{"compound": "Ag2CoSn", "space_group": "P4/mmm, tetragonal", "method": "ML-r2SCAN", "resistivity times mean free path along worst axis [×10⁻¹⁶ Ω m²]": 22.9}
{"compound": "Bi2Ni5GaIn2", "space_group": "Cmcm, orthorhombic", "method": "ML-r2SCAN", "resistivity times mean free path along worst axis [×10⁻¹⁶ Ω m²]": 24.6}
{"compound": "Zr2Pd3RhBa2", "space_group": "P3m1, trigonal", "method": "ML-r2SCAN", "resistivity times mean free path along worst axis [×10⁻¹⁶ Ω m²]": 57}
{"compound": "BaIn2Sn3", "space_group": "C2/m", "method": "ML-r2SCAN", "resistivity times mean free path along worst axis [×10⁻¹⁶ Ω m²]": 36.2}